Estimated by a model fitted to DFT

Q: What does surrogate r²SCAN+rVV10 give for a Fe₃Al(100) (Fm3̄m)/Pt₂B(101̄0) (P6₃/mmc) stack?
A: The interfacial work of separation is 4.4 J m⁻².

Task: estimate the surrogate r²SCAN+rVV10 result for an Ir₃Si(101) (I4/mcm)/ZrW₂(110) (Fd3̄m) stack.
Answer: interfacial work of separation 5.66 J m⁻²

Task: estimate the surrogate r²SCAN+rVV10 result for P4/nmm LaOCl(001) on P63/mmc CuAlO2(10-10).
Answer: interfacial work of separation 0.27 J m⁻²

Task: estimate the surrogate r²SCAN+rVV10 result for a VN(100) (Fm3̄m)/Fe₃Si(111) (Fm3̄m) stack.
Answer: interfacial work of separation 2.76 J m⁻²

Q: What does surrogate r²SCAN+rVV10 give for Pm-3m KZnF3(110) on Pm-3m SrTiO3(100)?
A: The interfacial work of separation is 1.02 J m⁻².

Task: estimate the surrogate r²SCAN+rVV10 result for a B₆As(101̄1) (R3̄m)/LiI(110) (Fm3̄m) stack.
Answer: interfacial work of separation 0.73 J m⁻²

Task: estimate the surrogate r²SCAN+rVV10 result for a MnF₂(110) (P4₂/mnm)/TbVO₄(100) (I4₁/amd) stack.
Answer: interfacial work of separation 0.85 J m⁻²

Q: What does surrogate r²SCAN+rVV10 give for P42/mnm IrO2(110) on Pnnm Pd2B(010)?
A: The interfacial work of separation is 2.62 J m⁻².

Q: What does surrogate r²SCAN+rVV10 give for a ScNi₂(100) (Fd3̄m)/W(110) (Im3̄m) stack?
A: The interfacial work of separation is 4.33 J m⁻².

Q: What does surrogate r²SCAN+rVV10 give for Fd-3m HfW2(100) on Fd-3m HfMo2(100)?
A: The interfacial work of separation is 7.34 J m⁻².

Q: What does surrogate r²SCAN+rVV10 give for the interface between Co(0001) and WC-terminated ζ-Fe2N-type W₂C(110) (remark: this method has passed no lab check, and failed one on pairs that react)?
A: The interfacial work of separation is 4.29 J m⁻².

Task: estimate the surrogate r²SCAN+rVV10 result for Fm-3m HoS(100) on Fm-3m TiC(100).
Answer: interfacial work of separation 1.4 J m⁻²

Q: What does surrogate r²SCAN+rVV10 give for a Rb₃AuO(110) (Pm3̄m)/Rb₂PtCl₆(110) (Fm3̄m) stack?
A: The interfacial work of separation is 0.46 J m⁻².

Task: estimate the surrogate r²SCAN+rVV10 result for a TiN(100) (Fm3̄m)/ThOS(001) (P4/nmm) stack (remark: this method failed a lab check: work of separation).
Answer: interfacial work of separation 0.81 J m⁻²

Task: estimate the surrogate r²SCAN+rVV10 result for a HfB₂(112̄0) (P6/mmm)/PtS(101) (P4₂/mmc) stack (remark: this method failed a lab check: work of separation).
Answer: interfacial work of separation 2.7 J m⁻²

Task: estimate the surrogate r²SCAN+rVV10 result for a Li₃Sb(110) (Fm3̄m)/BaTiO₃(010) (Amm2) stack.
Answer: interfacial work of separation 1.03 J m⁻²